Calculated results with some random noise added

{"formula": "bcc columbium", "case": "vacancy-mediated molybdenum diffusion on the niobium sublattice", "xc": "approximate r2SCAN meta-GGA", "3D migration barrier [eV]": 1.35}